These calculated values have been blurred a little, so none is exact

According to approximate HSE06, a Hf vacancy in hafnon (HfSiO4) (remark: the host may rearrange around v_Hf(+1)) has a +1/0 thermodynamic level (from VBM) of 1.04 eV.
According to approximate HSE06, a Zr_Si substitution beside substitutional N on the O sublattice in low quartz (SiO2) has a +2/+1 thermodynamic level (from VBM) of 1.12 eV.
At the approximate HSE06 level, the O vacancy next to the O monovacancy in cuprite Cu2O shows a transition level above valence band (0/-1) of 1.93 eV.
According to approximate HSE06, sulfur replacing an oxygen atom paired with a Sn_Hf substitution in monoclinic HfO2 (remark: a level of S_O–Sn_Hf may be missing) has a transition level above valence band (+2/0) of 1.78 eV.